formula	space group	system	theory	remark	result
GeGa2Al	I4/mmm	-	ML-DFT-r2SCAN	-	plasma frequency 8.90 eV
NbPd2B2	Pmmn	(110) surface	ML-DFT-r2SCAN	-	surface energy γ 1.93 J m⁻²
Ba3MnSi2	Ibam	-	ML-DFT-r2SCAN	without LO-TO splitting	top zone-centre optical mode 266 cm^-1
Rb4Ag2SbP	Amm2	-	ML-r2SCAN+rVV10	-	enthalpy of formation -0.44 eV/atom
M'-type GdTaO4(001) with a tetragonal AgInS2(110) overlayer	-	-	ML-r2SCAN+rVV10	this method failed a lab check	work of separation 0.78 J m⁻²
amorphous Nb33Ge52Sb15	-	-	ML-r2SCAN+rVV10	a learned potential made the glass	energy of formation from the elements -0.01 eV/atom
Pd(001) on Li2O(111)	-	-	ML-r2SCAN+rVV10 with HSE06 band edges	-	Schottky barrier to the conduction band 4.75 eV
magnesium tungstate	P2/c	-	ML-DFT-r2SCAN	-	m_e* 2.37 m₀
Cs2RbV3PdPt2S12	P-1	-	ML-r2SCAN+rVV10	-	compression modulus 19.2 GPa
In3Ni/a-ZrO2	-	-	ML-DFT-r2SCAN	a learned potential made the glass	ideal work of separation with unrelaxed surfaces 0.40 J m⁻²
CdC2H3PO3·H2O	Pmn2_1	-	ML-r2SCAN+rVV10	-	enthalpy of formation -1.02 eV/atom
carbon	P6_3/mmc	isolated Ir impurity	ML-r2SCAN+rVV10	-	impurity solution energy relative to its pure element 5.61 eV